According to ML-DFT-r2SCAN, an amorphous SiO2/HfO2 stack with an oxide layer whose cations are 50% technetium and 50% tellurium (remark: a learned potential made the glass; this method failed a lab check; the HfO2 is largely crystalline) has a threshold voltage shift of -0.484 V.

According to ML-DFT-r2SCAN, an amorphous SiO2/HfO2 stack with an oxide layer whose cations are 75% niobium and 25% beryllium (remark: a learned potential made the glass; this method failed a lab check; the HfO2 is largely crystalline) has a threshold voltage shift of -0.119 V.